At the ML-r2SCAN meta-GGA level, Sc₃AsSe₂ (C2/c, No. 15) shows an E_f of -1.79 eV per atom. According to ML-r2SCAN meta-GGA, Cu₂CoZr(0 2 1) (Pmmn, No. 59) has an electron work function of 4.14 eV. According to ML-r2SCAN meta-GGA, Ga₂Y₂Sr (P4/mbm, No. 127) has a bulk modulus K of 51.1 GPa. At the ML-r2SCAN meta-GGA level, La4C9 (R32) shows an estimated band gap of 0.10 eV. At the ML-r²SCAN+U level, CaNi(AsO4)(OH) (P212121) shows an estimated band gap of 3.25 eV. According to ML-r2SCAN meta-GGA, amorphous Zr38Mo31Sr31 oxide (remark: a learned potential made the glass) has a zero-frequency dielectric constant of 15.4. According to ML-r2SCAN meta-GGA, a neutral missing Ti atom in AlTi₂Ge₃ (P1, No. 1) (Ti-rich growth conditions) has a defect formation energy of 2.68 eV. At the ML-r2SCAN meta-GGA level, NpLi₂NaCl₆ (R3, No. 146) shows an E_f of -2.22 eV per atom. At the ML-r²SCAN+rVV10 with HSE06 band edges level, I4/m Hf₅Te₄ (110) deposited on P2₁/m hafnium triselenide (101) (remark: this method failed a lab check) shows an electron injection barrier of 0.58 eV. According to ML-r2SCAN meta-GGA, Ni₂Zn₁₀Mg₃ (P4/mmm, No. 123) has an E_f of -0.10 eV per atom. At the ML-BEEF-vdW, on RPBE's structures level, Pb₃Co₅CrU(1 3 1) (Cmmm, No. 65) shows a ΔE_ads of H* (DFT, BEEF-vdW) of -0.51 eV. According to ML-r2SCAN meta-GGA, amorphous Al64Zn23W13 oxide (remark: a learned potential made the glass) has a zero-frequency dielectric constant of 9.9. According to ML-r²SCAN and r²SCAN+rVV10, Au₂SbS₂ (C2/m, No. 12) has a high-frequency dielectric constant of 9.4. According to ML-r²SCAN+rVV10 with HSE06 band edges, P4/mmm TiAlN₂ (001) [rock salt (100)] deposited on R3̄m RbSmSe₂ (0001) (remark: this method failed a lab check; 4f levels left out) has an electron injection barrier of 2.09 eV. At the ML-r2SCAN meta-GGA level, amorphous As55Ta45 oxide (remark: a learned potential made the glass) shows an estimated band gap including tail states of 3.50 eV. At the ML-r²SCAN+rVV10 level, Bi₃Ru (Im3̄, No. 204) shows an E_f of 0.11 eV per atom.